| crystal | functional | valence offset (film less substrate) [eV] |
|---|---|---|
| HfSe$_2$(0001) deposited on SiO$_2$(101) [P4$_1$2$_1$2], lattice match 4 | ML-r²SCAN+rVV10 with HSE06 band edges | 3.75 |
| Ca$_3$SnO(110) deposited on PdP$_2$O$_6$(010) | ML-r²SCAN+rVV10 with HSE06 band edges | 2.49 |
| TiO$_2$(112) [I4$_1$/amd] deposited on BaSb$_2$O$_6$(10$\bar{1}$1), lattice match 2 | ML-r²SCAN+rVV10 with HSE06 band edges | 0.60 |
| MgSiN$_2$(010) deposited on Rb$_2$S(111) | ML-r²SCAN+rVV10 with HSE06 band edges | -1.09 |
| LaInO$_3$(100) deposited on BiOCl(001) | ML-r²SCAN+rVV10 with HSE06 band edges | 1.19 |
| SrNb$_2$O$_6$(010) deposited on Si(111) | ML-r²SCAN+rVV10 with HSE06 band edges | -3.63 |
| IrP$_3$(100) deposited on BeSe(100), lattice match 2 | ML-r²SCAN+rVV10 with HSE06 band edges | 1.84 |
| MgO$_2$H$_2$(0001) deposited on Mg$_2$Sn(110), lattice match 2 | ML-r²SCAN+rVV10 with HSE06 band edges | -3.08 |
| KF(100) deposited on CdSiAs$_2$(101) | ML-r²SCAN+rVV10 with HSE06 band edges | -3.76 |
| tetragonal GeO$_2$(110) deposited on CuInS$_2$(101), lattice match 2 | ML-r²SCAN+rVV10 with HSE06 band edges | -2.86 |
| BaS(100) deposited on MnO$_2$(100) | ML-r²SCAN+rVV10 with HSE06 band edges | 1.24 |
| CaSe(100) deposited on SnO$_2$(101) | ML-r²SCAN+rVV10 with HSE06 band edges | 2.24 |